These calculated values have been blurred a little, so none is exact

monoclinic HfO2 (P21/c), Si atom occupying a Hf site
functional: approximate HSE06
transition level for +1/0 relative to the VBM: 0.61 eV

α-Al2O3, first-neighbour pair formed by Ga on the Al sublattice and the V_Al defect
functional: approximate HSE06
remark: Ga_Al–v_Al(+1) can rearrange into a lower defect; Ga_Al–v_Al can rearrange into a lower defect
transition level above valence band (+1/0): 1.19 eV

wurtzite AlN (P63mc), nearest-neighbor pair of Mg replacing an Al atom and substitutional Mg on the Al sublattice
functional: approximate HSE06
+1/0 level, VBM-referenced: 0.31 eV

4H-SiC, nearest-neighbour configuration of an interstitial F atom and interstitial C
functional: approximate HSE06
transition level above valence band (-1/-2): 2.78 eV

HfZrO4 (Pc), Al occupying one Hf site next to the Ta_Hf substitutional defect, an ordered alloy
functional: approximate HSE06
+1/0 thermodynamic level (from VBM): 0.62 eV

β-Ga2O3, Ga vacancy
functional: approximate HSE06
remark: v_Ga(+1) can rearrange into a lower defect; the host may rearrange around v_Ga(+1); v_Ga can rearrange into a lower defect
ε(+1/-1) referenced to the valence band edge: 1.25 eV

hexagonal GaN, first-neighbour pair formed by the Ca-on-Ga substitution and a single B atom replacing Ga
functional: approximate HSE06
E(+1/0) − E_VBM: 0.23 eV